Surrogate-model predictions

| Formula | Symmetry | System | Functional | Remark | Result |
|---|---|---|---|---|---|
| 2H-WS2 | - | Li_i-C_S complex | surrogate DFT-HSE06 | - | E_bind ((C_S-Li_i)⁰ formed from C_S⁻¹ + Li_i⁺¹, energy cost of separating the pair) 0.89 eV |
| hcp Co | P6_3/mmc, #194 | O–vacancy pair moving on the Co sublattice | surrogate DFT-r2SCAN | - | migration barrier 0.79 eV |
| zinc-blende GaAs | F-43m | Na on Ga's site next to interstitial H | ML-DFT-HSE06 | shallow levels aren't counted | (0/−1) charge transition level below the CBM 1.28 eV |
| 4H-SiC | P6_3mc, #186 | N_i-Be_Si complex | surrogate DFT-HSE06 | - | E_bind (neutral pair from neutral constituents, energy cost of separating the pair) 3.46 eV |
| GaN | - | N_i-Ba_Ga complex | surrogate DFT-HSE06 | - | E_bind (neutral pair from neutral constituents, energy cost of separating the pair) 1.87 eV |
| ZnTe | - | Cu_i-Ta_Zn complex | ML-predicted DFT-HSE06 | shallow levels aren't counted | (+1/0) charge transition level above the VBM 1.48 eV |
| diamond (C) | - | N_i-V_C complex | ML-DFT-HSE06 | shallow levels aren't counted | (+2/+1) charge transition level above the VBM 0.23 eV |
| bixbyite Sc2O3 | Ia-3, #206 | Br_i diffusion, 1+ charge state | ML-DFT-r2SCAN | - | migration barrier 1.41 eV |